At the ML-r²SCAN+U shifted to the HSE06 gap level, monoclinic Pb₂TiF₈ (space group C2/m) shows an optical anisotropy Δn in the long-wavelength limit of 0.04.